Calculated results with some random noise added

Ti on Hf's site next to interstitial N in monoclinic HfO2 (P21/c) was studied in approximate HSE06 hybrid DFT (remark: Ti_Hf–N_i can rearrange into a lower defect), where its triple donor level (3+/2+) below Ec equals 4.32 eV.

Within approximate HSE06 hybrid DFT, a carbon atom occupying an oxygen lattice site in ordered Hf0.5Zr0.5O2 (Pc) (atomically ordered alloy) (remark: the host may rearrange around C_O(+6); C_O(+6) may not be converged; the host may rearrange around C_O(+4)) is found to have a transition level (6+/4+) below Ec of 3.21 eV.